Learned estimates of DFT results for known or invented materials (not calculations):

ML-HSE06 run on NaLi3Ti2Se6 (C2/m) finished: estimated bandgap = 1.27 eV
ML-r2SCAN run on amorphous La0.53Hf0.32Y0.15O1.03N0.42 (remark: a learned potential made the glass) finished: static relative permittivity εr = 24.1
ML-r2SCAN and r2SCAN+rVV10 run on BaCl2·6H2O (P321) finished: low-frequency dielectric constant = 6.46
ML-r2SCAN+rVV10 with HSE06 band edges run on ZnTe (F-43m), Y on Zn's site, in the growth that favours it most (remark: further charges may be stable) finished: defect formation energy with EF halfway between the VBM and CBM = 1.63 eV